Task: estimate the ML-r2SCAN shifted to the HSE06 gap result for KSnRhF6 (P3).
Answer: refractive index at 589 nm (along c) 1.7

Q: What does ML-r2SCAN+rVV10 shifted to the HSE06 gap give for Mg2SnSe4 (I-4)?
A: The refractive index at 589 nm (along c) is 2.6.

Task: estimate the ML-r2SCAN+rVV10 shifted to the HSE06 gap result for C5H9DyN2O8 (C2221).
Answer: refractive index at 589 nm (along c) 1.6

Task: estimate the ML-r2SCAN+rVV10 shifted to the HSE06 gap result for orthorhombic UCs<sub>2</sub>OSe<sub>3</sub> (Immm).
Answer: refractive index at 589 nm (along c) 2.6

Task: estimate the ML-r2SCAN shifted to the HSE06 gap result for orthorhombic NiSrMnF<sub>6</sub> (Aea2).
Answer: refractive index at 589 nm (along c) 1.5

Task: estimate the ML-r2SCAN shifted to the HSE06 gap result for monoclinic C<sub>12</sub>H<sub>20</sub>N<sub>2</sub>O (P2<sub>1</sub>).
Answer: refractive index at 589 nm (along c) 1.7

Task: estimate the ML-r2SCAN+rVV10 shifted to the HSE06 gap result for orthorhombic NbTa<sub>2</sub>Br<sub>3</sub>Cl<sub>6</sub>O<sub>3</sub> (Cmcm).
Answer: refractive index at 589 nm (along c) 2.3

Q: What does ML-r2SCAN+U shifted to the HSE06 gap give for tetragonal FeAgF<sub>4</sub> (I4/mcm)?
A: The refractive index at 589 nm (along c) is 1.8.

Task: estimate the ML-r2SCAN+rVV10 shifted to the HSE06 gap result for tetragonal PuK<sub>2</sub>I<sub>5</sub>Cl (I4mm).
Answer: refractive index at 589 nm (along c) 2.1

Task: estimate the ML-r2SCAN shifted to the HSE06 gap result for rhombohedral MnSrF<sub>6</sub> (R-3m).
Answer: refractive index at 589 nm (along c) 1.7

Q: What does ML-r2SCAN shifted to the HSE06 gap give for monoclinic Bi<sub>4</sub>Tm<sub>2</sub>Y<sub>3</sub>Cl<sub>3</sub>O<sub>12</sub> (P2<sub>1</sub>)?
A: The refractive index at 589 nm (along c) is 2.2.

Q: What does ML-r2SCAN shifted to the HSE06 gap give for tetragonal FeNaOSe (P4/nmm)?
A: The refractive index at 589 nm (along c) is 2.5.

Q: What does ML-r2SCAN+rVV10 shifted to the HSE06 gap give for orthorhombic LiBNH<sub>5</sub> (Pbca)?
A: The refractive index at 589 nm (along c) is 1.6.

Task: estimate the ML-r2SCAN+rVV10 shifted to the HSE06 gap result for trigonal TlY<sub>2</sub>Sr<sub>2</sub>KBr<sub>12</sub> (P-31c).
Answer: refractive index at 589 nm (along c) 1.8

Q: What does ML-r2SCAN shifted to the HSE06 gap + SOC give for TbBi3S4Cl4 (Pnma)?
A: The refractive index at 589 nm (along c) is 3.0.

Q: What does ML-r2SCAN+rVV10 shifted to the HSE06 gap give for MnGaAlSe4 (I-4)?
A: The refractive index at 589 nm (along c) is 2.6.

Q: What does ML-r2SCAN+U shifted to the HSE06 gap give for tetragonal VWMg<sub>6</sub>O<sub>8</sub> (P4/mmm)?
A: The refractive index at 589 nm (along c) is 2.1.

Task: estimate the ML-r2SCAN+rVV10 shifted to the HSE06 gap result for In2GaAlP4 (I-4).
Answer: refractive index at 589 nm (along c) 3.3

Task: estimate the ML-r2SCAN+U shifted to the HSE06 gap result for rhombohedral MgZnY<sub>2</sub>O<sub>6</sub> (R-3).
Answer: refractive index at 589 nm (along c) 2.3

Q: What does ML-r2SCAN shifted to the HSE06 gap give for orthorhombic Zn<sub>3</sub>Li<sub>2</sub>SiP<sub>4</sub> (C222)?
A: The refractive index at 589 nm (along c) is 3.4.

Task: estimate the ML-r2SCAN+U shifted to the HSE06 gap result for BaZnMnF6 (P312).
Answer: refractive index at 589 nm (along c) 1.5

Task: estimate the ML-r2SCAN+rVV10 shifted to the HSE06 gap result for monoclinic In<sub>10</sub>BaRbAs<sub>8</sub>P<sub>3</sub> (P2/m).
Answer: refractive index at 589 nm (along c) 3.7

Task: estimate the ML-r2SCAN+rVV10 shifted to the HSE06 gap result for Cs2CuBr4 (P4/mmm).
Answer: refractive index at 589 nm (along c) 1.8

Task: estimate the ML-r2SCAN+rVV10 shifted to the HSE06 gap result for Y3InS6 (Cmc21).
Answer: refractive index at 589 nm (along c) 2.6

Task: estimate the ML-r2SCAN shifted to the HSE06 gap result for KYW2O8 (Pbcn).
Answer: refractive index at 589 nm (along c) 2.0

Q: What does ML-r2SCAN shifted to the HSE06 gap give for orthorhombic OsCa<sub>15</sub>O<sub>16</sub> (Cmmm)?
A: The refractive index at 589 nm (along c) is 1.9.

Task: estimate the ML-r2SCAN+rVV10 shifted to the HSE06 gap result for Bi3SbTe6 (P21/m).
Answer: refractive index at 589 nm (along c) 5.7

Task: estimate the ML-r2SCAN shifted to the HSE06 gap result for triclinic Ni<sub>7</sub>MgK<sub>24</sub>H<sub>40</sub> (P-1).
Answer: refractive index at 589 nm (along c) 1.8

Q: What does ML-r2SCAN+U shifted to the HSE06 gap give for orthorhombic CdCu<sub>2</sub>O<sub>3</sub> (Pmmn)?
A: The refractive index at 589 nm (along c) is 2.1.

Q: What does ML-r2SCAN shifted to the HSE06 gap give for LaY3O6 (P21)?
A: The refractive index at 589 nm (along c) is 2.0.

Task: estimate the ML-r2SCAN shifted to the HSE06 gap result for CuGaSiTe4 (I-4).
Answer: refractive index at 589 nm (along c) 3.8

Q: What does ML-r2SCAN+rVV10 shifted to the HSE06 gap give for monoclinic NpAc<sub>2</sub>Cs<sub>2</sub>S<sub>6</sub> (C2/m)?
A: The refractive index at 589 nm (along c) is 2.0.